# Machine-learning estimates for known or invented materials (not simulated directly)

We ran ML-r2SCAN+rVV10 on Li8CaNi3C8O16 [No. 29] and found that its lattice vibrational free energy at 200 K is 88.4 meV/atom.

We ran ML-r²SCAN on SrYNi2Mg4 intermetallic [No. 38] and found that its stiffness matrix element C11 is 70 GPa.

We ran ML-r2SCAN+rVV10 on Zn (0001) in contact with W2C (101) (remark: this method failed a lab check) and found that its wetting angle is 1 °.

When the strontium zinc oxide SrZnO2 [No. 62] (at T = 300 K) is calculated with ML-r²SCAN, the percentage of lattice thermal conductivity from wave-like tunnelling is 6.5.